Within ML-HSE06, orthorhombic BeH$_3$O$_5$P [Pna2$_1$, No. 33] is found to have an estimated band gap of 7.8 eV.